Estimated by a model fitted to DFT

Formula  Space group  Case  Method  Remark  Result
rhombohedral TaLiO3  R3c, rhombohedral  Hf_i diffusion, rhombohedral, 4+ charge state  surrogate DFT-HSE06  -  migration barrier 3.48 eV
2H-AlN  -  S_N–Te_N complex  ML-predicted DFT-HSE06  -  pair binding energy (S_N• + Te_N•• → (S_N–Te_N)•••, energy cost of separating the pair) -0.69 eV
h-BN  P63/mmc, hexagonal  F_N–W_B complex  surrogate DFT-HSE06  shallow levels aren't counted  double acceptor level (-2/-1) below Ec 0.06 eV
θ-Al2O3  C2/m, monoclinic  Cd_Al–Zn_Al complex  ML-DFT-HSE06  shallow levels aren't counted  donor level (0/+1) above Ev 0.41 eV
4H-SiC  P63mc, hexagonal  O_C–Zn_Si complex  ML-DFT-HSE06  -  pair binding energy (neutral pair from neutral constituents, energy cost of separating the pair) 6.28 eV
HfO2  Pca21  P on Hf's site next to Ta on Hf's site  ML-DFT-HSE06  shallow levels aren't counted  transition level (-8/-6) above Ev 5.82 eV
β-Ga2O3  C2/m  F on O's site next to interstitial Ni  estimated DFT-HSE06  -  pair binding energy (F_O• + Ni_i• → (F_O–Ni_i)••, energy cost of separating the pair) -0.44 eV
monoclinic ZrHfO4  Pc, monoclinic  W_Hf–Li_i complex, ordered alloy  estimated DFT-HSE06  shallow levels aren't counted  triple acceptor level (-3/-2) above Ev 5.16 eV
wurtzite ZnO  P63mc, hexagonal  Cu_Zn–Se_O complex  surrogate DFT-HSE06  -  pair binding energy (neutral pair from neutral constituents, energy cost of separating the pair) 0.39 eV
InGaZnO4  P2/m  B on Zn's site next to a vacancy of Ga, an ordered alloy  surrogate DFT-HSE06  shallow levels aren't counted  double donor level (+1/+2) above Ev 0.04 eV
monoclinic ZrO2  P21/c  Mn on Zr's site next to Mn on Zr's site  ML-estimated DFT-HSE06  -  pair binding energy (Mn_Zr′′ + Mn_Zr′′ → (Mn_Zr–Mn_Zr)′′′′, energy cost of separating the pair) -0.6 eV
diamond-cubic Ge  Fd-3m, cubic  In_Ge–Zn_Ge complex  ML-estimated DFT-HSE06  -  pair binding energy (In_Ge′ + Zn_Ge′′ + 2 h⁺ → (In_Ge–Zn_Ge)′, energy cost of separating the pair) 0.06 eV
hexagonal GaN  P63mc, hexagonal  Na–vacancy pair moving on the Ga sublattice, wurtzite, 5- charge state  ML-DFT-r2SCAN  -  migration barrier 2.23 eV
quartz (SiO2)  P3221, trigonal  P_Si–Sb_Si complex  ML-predicted DFT-HSE06  shallow levels aren't counted  transition level (-2/0) above Ev 6.65 eV
diamond cubic Si  Fd-3m  Sb on Si's site next to interstitial Na  ML-predicted DFT-HSE06  -  pair binding energy (Sb_Si• + Na_i• + 2 e⁻ → (Sb_Si–Na_i)×, energy cost of separating the pair) -0.05 eV